Machine-learning estimates, not calculations

Calculations on the Ti-H pair (Ti_{Hf}–H_{i}) in monoclinic HfO2 with ML-predicted HSE yield a binding energy E_b for Ti_{Hf}′ + H_{i}^• → (Ti_{Hf}-H_{i})^× (positive means attraction) of 0.57 eV.